Formula & Space group & Case & Method & Remark & Result \\
\hline
La4Ru & I41/amd & - & ML-r2SCAN & - & predicted VBM–CBM gap 0.00 eV \\
TiNbVWC$_4$ & Immm & - & ML-r2SCAN & - & shear elastic modulus 220 GPa \\
Y$_6$RuTe$_2$ & P$\bar{6}$2m & - & ML-r2SCAN+rVV10 & - & predicted VBM–CBM gap 0.00 eV \\
ScPt2Ga & Fm-3m & - & ML-r2SCAN & - & bulk modulus B$_0$ 164 GPa \\
Zr(0001) on Nb-ended NbB2(0001) (aluminium diboride structure) & - & - & ML-r2SCAN+rVV10 & this method failed a lab check & W$_{sep}$ 4.56 J/m^2 \\
AlCrV$_2$O$_8$ & C2/m & evaluated at temperature T = 300 K & ML-r2SCAN+U & - & monoisotopic lattice thermal conductivity 14.9 W m⁻¹ K⁻¹ \\
Ni(100) contact to ML α-In$_2$Se$_3$ (tetrahedral In down) & - & - & ML-r2SCAN+rVV10 with HSE06 band edges & this method failed a lab check & n-type Schottky barrier 0.23 eV \\
glassy zirconium tantalum tellurium oxide (Ta/(Zr+Ta+Te) = 0.19, Te/(Zr+Ta+Te) = 0.14) & - & - & ML-r2SCAN+rVV10 & a learned potential made the glass & volumetric mass density 6.01 g cm⁻³ \\
silver aluminum sulfide (AgAlS$_2$) & I$\bar{4}$2d & F dopant on a S site (F$_\text{S}$) & ML-HSE06 & further charges may be stable & (0/−) acceptor level above the valence band 2.36 eV \\
glassy silicon tantalum oxide (Si$_{0.82}$Ta$_{0.18}$O$_{2.09}$) & - & - & ML-r2SCAN & a learned potential made the glass & predicted bandgap energy with band tails included 4.38 eV \\
glassy Zr-Si (43 at.% Si, balance Zr) & - & - & ML-r2SCAN & a learned potential made the glass; the modulus is about 15% above a fully relaxed glass's & elastic modulus 141 GPa \\
SrPb$_{26}$Se$_{27}$ & Fm$\bar{3}$m & (100) surface plane & ML-r2SCAN & - & ionization energy 4.69 eV \\